Estimated by a model fitted to DFT

## Cu2SnTe3(121)/GeS(100)
estimated r2SCAN+rVV10 results
remark: this method failed a lab check: work of separation
work of separation: 0.35 J/m²

## Sb2S3(100)/RuAl2(001)
estimated r2SCAN+rVV10 results
work of separation: 1.19 J/m²

## Pnma Ir2Si(001) on R-3m KErTe2(10-14)
estimated r2SCAN+rVV10 results
remark: this method failed a lab check: work of separation
work of separation: 1.4 J/m²

## Ta3B2(100)/CuInS2(101)
estimated r2SCAN+rVV10 results
remark: this method failed a lab check: work of separation
work of separation: 2.77 J/m²

## MgTa2O6(100)/ZrSiO4(110)
estimated r2SCAN+rVV10 results
work of separation: 2.32 J/m²

## Pm-3m MgAu(100) on R-3m MoB2(01-12)
estimated r2SCAN+rVV10 results
work of separation: 2.59 J/m²

## PbI2(0001) [4H polytype]/PrNbO4(22-1)
estimated r2SCAN+rVV10 results
work of separation: 0.34 J/m²

## FeP2(101)/Cu2CdSnS4(001)
estimated r2SCAN+rVV10 results
work of separation: 0.94 J/m²

## Ag(001) deposited on AlN(11−20)
estimated r2SCAN+rVV10 results
remark: this method failed its lab check
work of separation: 1.19 J/m²

## Hf3Ge2(110)/LiZn(110)
estimated r2SCAN+rVV10 results
work of separation: 2.63 J/m²

## Sr(001) on AlF3(01−12) (rhombohedral trifluoride structure)
estimated r2SCAN+rVV10 results
remark: this method failed a lab check: a work of adhesion's change between two substrates
work of separation: 0.82 J/m²

## Ni3Si(111)/Ag(111)
estimated r2SCAN+rVV10 results
work of separation: 2.73 J/m²